Surrogate-model predictions

ML-predicted r²SCAN+rVV10 gives Fd-3m SrPd2(111) on Fm-3m Ac(100) an interface separation energy of 1.92 J/m².
ML-predicted r²SCAN+rVV10 gives hexagonal boron nitride (0001) covered by rhombohedral calcium carbonate (0001) an interface separation energy of 0.29 J/m².
ML-predicted r²SCAN+rVV10 gives tetragonal PZT 50/50 (100) [perovskite (110)] covered by cubic cadmium telluride (110) an interface separation energy of 0.68 J/m².
ML-predicted r²SCAN+rVV10 gives B2 PrMg(111) covered by CsCl-type SmRh(110) an interface separation energy of 2.27 J/m².
ML-predicted r²SCAN+rVV10 gives rock-salt thorium monophosphide (100) covered by ZrSi2-type hafnium digermanide (010) an interface separation energy of 1.74 J/m².
ML-predicted r²SCAN+rVV10 predicts that Cmcm ZrSi2(010) on P6/mmm LaCu2(10-11) has an interface separation energy of 3.2 J/m².
ML-predicted r²SCAN+rVV10 gives hexagonal perovskite Ba<sub>5</sub>Nb<sub>4</sub>O<sub>15</sub>(0001) covered by rhombohedral Ba<sub>3</sub>As<sub>2</sub>O<sub>8</sub>(0001) an interface separation energy of 1.51 J/m².
ML-predicted r²SCAN+rVV10 gives P63/mmc Os(10-10) on I41md NbAs(101) an interface separation energy of 4.11 J/m².
ML-predicted r²SCAN+rVV10 gives Cmcm ScGe2(021) on I4/m Ga2Te5(121) (remark: this method failed a lab check: work of separation) an interface separation energy of 1.07 J/m².
ML-predicted r²SCAN+rVV10 gives cubic barium sulfide (100) covered by gallium selenide (0001) (P6<sub>3</sub>/mmc) an interface separation energy of 0.3 J/m².
ML-predicted r²SCAN+rVV10 predicts that cubic CoGa(110) covered by cubic calcium(100) has an interface separation energy of 2.03 J/m².
ML-predicted r²SCAN+rVV10 predicts that columbite calcium metaniobate (010) covered by cubic niobium-germanium(110) (remark: this method failed a lab check: work of separation) has an interface separation energy of 1.93 J/m².
ML-predicted r²SCAN+rVV10 predicts that monoclinic lanthanum tantalate (100) covered by trigonal tantalum hemicarbide (01-11) (remark: this method failed a lab check: work of separation) has an interface separation energy of 1.47 J/m².
ML-predicted r²SCAN+rVV10 predicts that α-Ta(100) covered by hexagonal BaAg<sub>5</sub>(11-21) has an interface separation energy of 2.59 J/m².
ML-predicted r²SCAN+rVV10 gives hexagonal lanthanum(0001) covered by monoclinic tantalum diarsenide (10-1) an interface separation energy of 2.66 J/m².
ML-predicted r²SCAN+rVV10 gives grossite calcium dialuminate (110) covered by monoclinic titanium trisulfide (001) an interface separation energy of 0.43 J/m².
ML-predicted r²SCAN+rVV10 predicts that P312 SrGeTeO6(11-22) on R-3m Sb2Te3(0001) has an interface separation energy of 0.32 J/m².
ML-predicted r²SCAN+rVV10 gives Pnma SrSnO3(001) on P213 ZrOS(110) an interface separation energy of 1.81 J/m².
ML-predicted r²SCAN+rVV10 gives cubic LuMg(100) covered by hexagonal copper(II) sulfide (0001) an interface separation energy of 4.79 J/m².
ML-predicted r²SCAN+rVV10 predicts that orthorhombic barium cerate (001) covered by cubic Pd<sub>16</sub>S<sub>7</sub>(110) (remark: this method failed a lab check: work of separation) has an interface separation energy of 1.34 J/m².
ML-predicted r²SCAN+rVV10 predicts that P4/mbm V3B2(100) on P-421c Pd4Se(100) has an interface separation energy of 4.99 J/m².
ML-predicted r²SCAN+rVV10 predicts that Cmcm BaPd(010) on Pm-3m AuZn(110) has an interface separation energy of 1.48 J/m².
ML-predicted r²SCAN+rVV10 predicts that Im-3m Ra(110) on Pmc21 AlGaN2(010) [wurtzite (10-10)] (remark: this method failed a lab check: work of separation) has an interface separation energy of 1.42 J/m².
ML-predicted r²SCAN+rVV10 gives orthorhombic Pb<sub>2</sub>OClF(001) covered by hexagonal hafnium(0001) (remark: this method failed a lab check: work of separation) an interface separation energy of 2.04 J/m².
ML-predicted r²SCAN+rVV10 gives P63/mmc Ti3Al(20-21) on Pm-3m SrMg(111) an interface separation energy of 2.06 J/m².
ML-predicted r²SCAN+rVV10 gives I4/mcm Hf2Si(211) on Fm-3m Th(111) an interface separation energy of 2.75 J/m².
ML-predicted r²SCAN+rVV10 predicts that Pmc21 ScAlN2(110) [wurtzite (10-10)] on P-3m1 CaZn2As2(10-11) has an interface separation energy of 1.26 J/m².
ML-predicted r²SCAN+rVV10 predicts that L12 ScRh<sub>3</sub>(100) covered by cubic Laves phase NdPt<sub>2</sub>(100) has an interface separation energy of 4.07 J/m².
ML-predicted r²SCAN+rVV10 gives cubic lithium telluride (110) covered by tetragonal copper zinc germanium sulfide (110) an interface separation energy of 0.5 J/m².
ML-predicted r²SCAN+rVV10 gives bcc niobium(100) covered by cubic lanthanum(111) an interface separation energy of 2.78 J/m².
ML-predicted r²SCAN+rVV10 gives R-3m RbLuSe2(0001) on R-3m KLaO2(0001) an interface separation energy of 0.96 J/m².
ML-predicted r²SCAN+rVV10 gives α-Pt<sub>2</sub>Si(100) covered by CsCl-type SmRh(111) an interface separation energy of 3.18 J/m².